Output of a DFT surrogate (not first-principles results)

A P_Se center in InSiSe3 in P-31m (Δμ at the growth limit of lowest defect ΔHf) was studied in ML-r2SCAN+rVV10 with HSE06 band edges (remark: further charges may be stable), where its defect formation energy with EF halfway between the VBM and CBM equals 1.23 eV.
S vacancy in ZnMnAl4S8 in P-4 (in the growth that favours it most) was studied in ML-r2SCAN with HSE06 band edges (remark: further charges may be stable), where its defect formation energy with EF halfway between the VBM and CBM equals 2.08 eV.
A H_i center in HgBe7Te8 in C2 was studied in an ML model of the study of a defect (r2SCAN, against HSE06's band edges) (remark: further charges may be stable), where its defect formation enthalpy at mid-gap EF under the growth conditions most favourable to the defect equals 1.63 eV.
Within ML-r2SCAN+rVV10 with HSE06 band edges, a Bi_Te center in zinc-blende ZnTe (Δμ at the growth limit of lowest defect ΔHf) (remark: further charges may be stable) is found to have a defect formation energy with EF halfway between the VBM and CBM of 0.58 eV.